Surrogate-model predictions

Calculations on the corundum-structured Al2O3(0001)–Ir(111) interface with surrogate r²SCAN+rVV10 (remark: this method failed a lab check: a work of adhesion's change between two substrates) yield a work of separation of 1 J/m².
With surrogate r²SCAN+rVV10, we obtain for orthorhombic NdBO3(011) grown on cubic CoAl2O4(111) a work of separation of 1.7 J/m².
With surrogate r²SCAN+rVV10, we obtain for hexagonal SrAs(10-10) grown on orthorhombic YCuS2(100) a work of separation of 0.9 J/m².
Calculations on orthorhombic Nb2C(100) grown on tetragonal YB4(110) with surrogate r²SCAN+rVV10 yield a work of separation of 3.7 J/m².